Machine-learning estimates, not calculations

Calculations on cubic SrPd2(100) on a cubic ScRh3(100) substrate with ML-estimated r2SCAN+rVV10 yield a work of separation W_sep of 3.21 J m⁻².